Formula	Symmetry	Case	Method	Remark	Result
NaGaSi3O8	P-1	N on O's site	ML-r2SCAN with HSE06 band edges	further charges may be stable	transition level above valence band (0/-1) 3.18 eV
complex perovskite Ca$_3$MgNb$_2$O$_9$	-	-	ML-DFT-HSE06	-	predicted band gap 4.99 eV
glassy Si$_{0.61}$As$_{0.31}$In$_{0.08}$	-	-	ML-r2SCAN+rVV10	a learned potential made the glass	Young's modulus 73 GPa
BiSc$_3$O$_6$	Pbcm, #57	O vacancy (V$_\text{O}$) diffusion, ion charge: -2, path: the easiest	ML-r2SCAN on a learned potential's paths	-	migration barrier 0.69 eV
BaSrGa	R3m, #160	-	ML-DFT-r2SCAN	-	predicted band gap 0.00 eV
Rh$_6$InAl	P4/mmm, #123	(112)-oriented surface	ML-DFT-r2SCAN	-	adsorption energy of H by r2SCAN -0.72 eV
Ag3Pt on amorphous SiO2	-	-	ML-DFT-r2SCAN	a learned potential made the glass	unrelaxed work of separation 0.24 J/m²
Ga$_{0.9}$Er$_{0.1}$O$_{1.5}$/GaN heterojunction	-	-	ML-r2SCAN with hybrid band edges	a learned potential made the glass; this method failed a lab check; 4f levels left out	electron barrier 0.50 eV